Estimates, from a fitted model

Columns: ML-estimated band gap [electron volts]; ML-estimated room-temperature thermal conductivity [W/m·K]
Eu2V0.04Fe0.96CrO6 is 1.62, 4.2
calcium zinc cadmium selenide Ca2Zn0.3Cd0.7Se3 is 2.70, 1.1
cesium cadmium chloride Cs4CdCl6 (R-3c, no. 167) is 5.47, 0.43
calcium holmium niobium oxide Ca2HoNbO6 is 3.99, 2.2
lanthanum cadmium antimonide LaCd3Sb3 is 0.14, 1.5
yttrium lutetium oxide YLuO3 is 5.89, 4.7
SbSe0.9Te0.1I is 1.58, 0.73
K6Cs0.8Nb3.2Se25 is 1.54, 0.65